# Approximate values from a learned model for real and hypothetical materials (not calculations)

Sc3Pb on amorphous ZrO2 | ML-r²SCAN (remark: a learned potential made the glass; this method failed a lab check) | effective workfunction Φ_eff 3.6 eV
interface between AgTc and a-HfO₂ | ML-r²SCAN (remark: a learned potential made the glass; this method failed a lab check) | effective workfunction Φ_eff 4.0 eV
interface between Os and a-HfSiO₄ | ML-r²SCAN (remark: a learned potential made the glass; this method failed a lab check) | effective workfunction Φ_eff 4.7 eV
interface between Ta₃Hf and a-HfSiO₄ | ML-r²SCAN (remark: a learned potential made the glass; this method failed a lab check) | effective workfunction Φ_eff 4.0 eV